Estimates, from a fitted model

For each compound: ML-estimated Debye characteristic temperature [K]; ML-estimated Young's modulus [GPa]
intermetallic ErV2Cu10, 321 144
intermetallic ZrMn0.08Pd1.92Al (Fm-3m), 196 73
NbTaZr, 195 86
Bi0.9Sb0.1Pt, 160 89
BaGa2O4 (barium gallium oxide), 356 97
KCu3Ru4O12 (potassium copper ruthenium oxide), 510 205
Ca3Mn9In2As10 (calcium manganese indium arsenide), 262 73
AlZnGaS2O2, 398 94
Yb5Rh2C6 (ytterbium rhodium carbide) (R-3m), 288 136
ordered Sr0.5Ba0.5As, 218 53
intermetallic NdFe2Cu2, 263 90
KRb4Zn2Cl9 (potassium rubidium zinc chloride), 170 19.0
PbSe0.3O0.7, 156 46.9
Ba0.712Sr0.178Ir4P12 (barium strontium iridium phosphide), 393 216
IrAgS2 (iridium silver sulfide), 203 74
Zr2Al0.68Sn0.32C, 477 220
intermetallic InAgSn, 182 53
Nb2AlN (niobium aluminum nitride), 512 282
Hf5Si2C3, 440 302
Li12Zn3Ge4 (lithium zinc germanide), 414 76
CuO6Sr2Te0.63W0.37, 398 149
F2, 157 8.9
Ni17Se15 (nickel selenide), 291 102
SrMg2As2 (strontium magnesium arsenide), 346 89
MgCu2Sb2 (magnesium copper antimonide), 254 76
intermetallic Na6Pd2Au3, 198 45.4
K3Bi2Sb2 (potassium bismuth antimonide), 138 21.6
intermetallic MgBi, 159 40.3
ErPPt, 261 147
Y2Cr3O12 (yttrium chromium oxide), 341 56
TiNbTaC1.08N1.92, 644 461
Bi2AuI, 119 36.3